Values estimated by a neural network for materials that may not exist (not calculations)

ML-r2SCAN+rVV10 run on Sr2TiO4 (001) grown on RuP2 (101) finished: shortest interfacial contact distance = 1.71 Å
ML-r2SCAN+rVV10 run on Ni3S2 (01-12) grown on AgCl (100) finished: shortest interfacial contact distance = 2.38 Å
ML-r2SCAN+rVV10 run on P212121 As2O5(101) on P63/mmc Cr2AlC(0001) finished: shortest interfacial contact distance = 1.86 Å
ML-r2SCAN+rVV10 run on Fm-3m CeO2(111) on Fd-3m ZnAl2S4(110) finished: shortest interfacial contact distance = 1.77 Å